## NaI(01-12) [P-3m1]
ML-r2SCAN+rVV10 results
specific surface energy: 0.21 J m⁻²

## Hf5Co6Al [Immm]
ML-r2SCAN meta-GGA results
rigidity modulus: 90 GPa

## Ba2CoO2Br2 [Pc]
ML-HSE06 hybrid DFT results
predicted band gap: 4.14 eV

## BaCuSF [P4/nmm], V on Cu's site, in the growth that favours it most
ML-r2SCAN with HSE06 band edges results
remark: further charges may be stable
formation energy for EF in the middle of the band gap: 2.78 eV

## film of lead (111) on Fe2P-structured palladium silicide (11−21)
ML-r2SCAN+rVV10 results
remark: this method failed a lab check
interface separation energy: 1.60 J m⁻²

## Mg4In2N(100) [I41/amd]
ML-r2SCAN meta-GGA results
workfunction: 3.76 eV

## melt-quenched amorphous Ge0.29Sb0.29Te0.36Se0.06
ML-r2SCAN+rVV10 results
remark: a learned potential made the glass
ΔE_form: 0.06 eV atom⁻¹

## Re(0001) on Sn-ended SrSnO3(010) (orthorhombic perovskite structure)
ML-r2SCAN+rVV10 results
remark: this method failed a lab check
interface separation energy: 2.39 J m⁻²

## interface of calcium stannate with CaSnxGe1−xO3 (x = 0.5) (substrate: KNbO3(001))
an ML model of a dielectric-dependent hybrid + SOC results
remark: this method failed a lab check
valence-band edge of CaSnO3 above that of CaSn0.5Ge0.5O3: -0.28 eV

## melt-quenched amorphous C0.72Br0.28 (2.340 g/cm3)
ML-r2SCAN+rVV10 results
remark: a learned potential made the glass
elastic modulus: 153 GPa

## CsMg3PTe2 [P42/mmc], Cs self-interstitial (Cs(i)), Δμ at the growth limit of lowest defect ΔHf
ML-r2SCAN+rVV10 with HSE06 band edges results
remark: further charges may be stable
formation energy for EF in the middle of the band gap: 1.29 eV

## NaLiTiBeO4 [P-1]
ML-HSE06 hybrid DFT results
predicted band gap: 5.95 eV

## CuVMoTeO8 [P-1]
ML-r2SCAN meta-GGA results
average lattice thermal conductivity κL at 300 K without isotope scattering (Boltzmann transport equation, r2SCAN): 2.23 W/m-K

## Li2MgGe(113) [P4/nmm]
ML-r2SCAN meta-GGA results
specific surface energy: 0.72 J m⁻²

## BaPbCr2O5(001) [P4/nmm]
ML-RPBE results
adsorption energy of HCOO calculated with the RPBE functional: -1.24 eV

## Tl2LaAcS4 [P2/m]
ML-r2SCAN+rVV10 results
ΔHf: -1.74 eV atom⁻¹